Formula, Space group, Case, Functional, Remark, Result
amorphous Co57Fe25Hf18, -, -, ML-r2SCAN, a learned potential made the glass, density ρ 10.26 g cm⁻³
CsTa₃O₆(SeO₃)₂, "P-3m1, #164", barium at the cesium position (Ba_Cs), ML-HSE06, further charges may be stable, (+/0) level relative to the valence band maximum 4.20 eV
HfN (100)/single-layer GaS junction, -, -, ML-r²SCAN+rVV10 with HSE06 band edges, this method failed a lab check, n-type barrier height 0.57 eV
film of tetragonal NbTe₄ (100) on cubic GaSb (100), -, -, ML-r²SCAN+rVV10 with HSE06 band edges, this method failed a lab check, n-type barrier height 0.63 eV
Be₂SnGeP₄, "Imm2, #44", -, ML-r2SCAN, without LO-TO splitting, highest Γ-point phonon frequency 593 cm⁻¹
Ca₆Lu₂GaF₂₁, "P6₃/m, #176", -, ML-r2SCAN, -, shear modulus 43.4 GPa
"Ca₀.₅Pb₀.₅Zr₀.₅Hf₀.₅O₃/SrHf₀.₂₅Ti₀.₇₅O₃ heterostructure, pseudomorphic on PrScO₃(001)", -, -, an ML model of a dielectric-dependent hybrid + spin-orbit coupling, this method failed a lab check, valence band offset ΔE_v (positive if lower in SrHf₀.₂₅Ti₀.₇₅O₃) 0.87 eV
Sc2BC, C2/m, -, ML-r2SCAN, -, formation enthalpy -0.62 eV/atom
Mg₇Ga₅Sn, "Imm2, #44", -, ML-r²SCAN+rVV10, -, ω_p 5.62 eV
MgSrP₄O₁₂, "C2/c, #15", -, ML-r²SCAN+U and HSE06, -, static dielectric constant κ 5.80
film of trigonal Ta₂C (01-11) on orthorhombic NdRhO₃ (011), -, -, ML-r²SCAN+rVV10 with HSE06 band edges, this method failed a lab check; 4f levels left out, n-type barrier height 0.77 eV
WSeO, "P-3m1, #164", -, ML-r²SCAN+rVV10, -, mean linear CTE at 300 K 6.9 ×10⁻⁶ K⁻¹